Machine-learning estimates, not calculations

compound & symmetry & system & method & result \\
\hline
ZnS & F-43m & Ga migration by the interstitial mechanism, zinc-blende, charge +1 & ML-predicted r2SCAN & migration enthalpy 0.95 eV \\
GeO2 & P3121 & C migration by the interstitial mechanism, α-quartz, charge +2 & surrogate r2SCAN & hopping barrier for long-range diffusion 1.35 eV \\